Estimates for ideal, clean interfaces

PdSi (101) [Pnma]/TaC (100) [Fm-3m] interface / ML-r2SCAN+rVV10 / work of interfacial separation: 1.9 J m-2
Ir2P (111) [Fm-3m]/V3Ge (100) [Pm-3n] interface / ML-r2SCAN+rVV10 / work of interfacial separation: 4.7 J m-2
Pm-3m HoTl(100) on Fd-3m ZnGa2O4(100) / ML-r2SCAN+rVV10 (remark: this method failed a lab check: work of separation) / work of interfacial separation: 4.2 J m-2
CuAlSe2 (110) [I-42d]/CuGaS2 (110) [I-42d] interface / ML-r2SCAN+rVV10 / work of interfacial separation: 1.3 J m-2
YbSi2 (11-21) [P6/mmm]/SrMg2N2 (10-11) [P-3m1] interface / ML-r2SCAN+rVV10 (remark: this method failed a lab check: work of separation) / work of interfacial separation: 1 J m-2
Pnma TiB(001) on P6222 TaGe2(0001) / ML-r2SCAN+rVV10 / work of interfacial separation: 3.6 J m-2
Fm-3m TiN(100) on Fd-3m LaMg2(110) / ML-r2SCAN+rVV10 / work of interfacial separation: 1.7 J m-2
P6/mmm LaCu2(0001) on Pm-3m SrTl(111) / ML-r2SCAN+rVV10 / work of interfacial separation: 1.8 J m-2